{"formula": "Sc6Zn5Al", "sg": "Cmmm", "xc": "ML-r2SCAN", "G [GPa]": 50}
{"formula": "LaGaTeO6", "sg": "Cmmm", "xc": "ML-r2SCAN", "G [GPa]": 62}
{"formula": "Sc6MoRu5", "sg": "Immm", "xc": "ML-r2SCAN", "G [GPa]": 55}
{"formula": "KYFe4Ge2As2", "sg": "P4/mmm", "xc": "ML-r2SCAN", "G [GPa]": 31.6}
{"formula": "WNi2", "sg": "P63/mmc", "xc": "ML-r2SCAN", "G [GPa]": 123}
{"formula": "Zn3SnSe5S2", "sg": "I-4m2", "xc": "ML-r2SCAN", "G [GPa]": 20.8}
{"formula": "LaMnN2", "sg": "P1", "xc": "ML-r2SCAN", "G [GPa]": 65}
{"formula": "MgSb2As2Ru6", "sg": "Pmmn", "xc": "ML-r2SCAN", "G [GPa]": 77}
{"formula": "ZrAu2Al2", "sg": "Fmm2", "xc": "ML-r2SCAN", "G [GPa]": 48.8}
{"formula": "LiTa8Tl20Ag3Te32", "sg": "Pm", "xc": "ML-r2SCAN", "G [GPa]": 7.1}
{"formula": "Y4SiBiSe2", "sg": "P2/m", "xc": "ML-r2SCAN+rVV10", "G [GPa]": 47.3}
{"formula": "C11H13BiO", "sg": "P2_1", "xc": "ML-r2SCAN+rVV10", "G [GPa]": 5.2}
{"formula": "Ba2PdAu3Zn4", "sg": "P-4m2", "xc": "ML-r2SCAN", "G [GPa]": 14.2}
{"formula": "Si2InSnO4", "sg": "P-3m1", "xc": "ML-r2SCAN", "G [GPa]": 33.8}
{"formula": "Sr2Ag4SbP3", "sg": "P-4m2", "xc": "ML-r2SCAN", "G [GPa]": 23.8}
{"formula": "Ti4AuN", "sg": "C2/m", "xc": "ML-r2SCAN", "G [GPa]": 78}
{"formula": "CaMn2Al9", "sg": "P6/mmm", "xc": "ML-r2SCAN", "G [GPa]": 53}
{"formula": "Ba4CuNb3O12", "sg": "Cmmm", "xc": "ML-r2SCAN", "G [GPa]": 58}
{"formula": "Sr2ZnB6", "sg": "Pmma", "xc": "ML-r2SCAN", "G [GPa]": 83}
{"formula": "Mg4ScS5", "sg": "I4/mmm", "xc": "ML-r2SCAN", "G [GPa]": 56}
{"formula": "Ge2Se3", "sg": "R-3m", "xc": "ML-PBEsol", "G [GPa]": 14.5}
{"formula": "ZnSn2Ge2S5", "sg": "R-3m", "xc": "ML-r2SCAN", "G [GPa]": 24.4}
{"formula": "NaMnZnP2", "sg": "Immm", "xc": "ML-r2SCAN", "G [GPa]": 21.6}
{"formula": "Ca2Zr3ZnFeMoPt", "sg": "Imm2", "xc": "ML-r2SCAN", "G [GPa]": 37.0}